{"formula": "amorphous Ta72P14As14 oxide", "xc": "ML-r²SCAN+rVV10", "remark": "a learned potential made the glass", "density [g cm⁻³]": 6.3}
{"formula": "orthorhombic Ti6GaC4 (titanium gallium carbide)", "sg": "Cmcm, orthorhombic", "xc": "ML-r²SCAN", "modulus of rigidity (G) [GPa]": 142}